In₂Ge₂O₇ (space group C2/m), native In interstitial | ML-r²SCAN with HSE06 band edges (remark: further charges may be stable) | charge-state transition level (0/+) referenced to the VBM 3.8 eV
MgF₂ (space group Fd-3m), F vacancy | ML-DD-RSH-CAM (remark: further charges may be stable) | charge-state transition level (0/+) referenced to the VBM 9.0 eV
ordered Sr₂YIn₀.₅Ga₀.₅O₅ (space group C2/c), O vacancy | ML-DD-RSH-CAM (remark: further charges may be stable) | charge-state transition level (0/+) referenced to the VBM 4.4 eV
P (space group P-1), substitutional S | ML-HSE06 hybrid DFT (remark: further charges may be stable) | charge-state transition level (0/+) referenced to the VBM 0.9 eV
Cu2InAlS4 (space group I-4), Mg on Cu's site | ML-HSE06 hybrid DFT (remark: further charges may be stable) | charge-state transition level (0/+) referenced to the VBM 2.0 eV
Mg₂GaTaN₄ (space group Pmn2₁), S on the N site | ML-HSE06 hybrid DFT (remark: further charges may be stable) | charge-state transition level (0/+) referenced to the VBM 3.6 eV
ZnWO₄ (space group P2/c), Al on the Zn site | ML-HSE06 hybrid DFT (remark: further charges may be stable) | charge-state transition level (0/+) referenced to the VBM 4.0 eV
ZrGe₈Ru₇O₃₂ (space group Ibam), native Ge interstitial | ML-HSE06 hybrid DFT (remark: further charges may be stable) | charge-state transition level (0/+) referenced to the VBM 1.9 eV
BaCa₅O₆ (space group C2/m), O vacancy | ML-HSE06 hybrid DFT (remark: further charges may be stable) | charge-state transition level (0/+) referenced to the VBM 3.9 eV
La₂CePN₅ (space group P4/ncc), Zn on the Ce site | ML-HSE06 hybrid DFT (remark: further charges may be stable) | charge-state transition level (0/+) referenced to the VBM 0.3 eV
Mg₂HfO₄ (space group C2/m), F on the O site | ML-r²SCAN with HSE06 band edges (remark: further charges may be stable) | charge-state transition level (0/+) referenced to the VBM 4.9 eV
mullite-type Bi₂Al₄O₉, Cr on the Al site | ML-r²SCAN with HSE06 band edges (remark: further charges may be stable) | charge-state transition level (0/+) referenced to the VBM 1.9 eV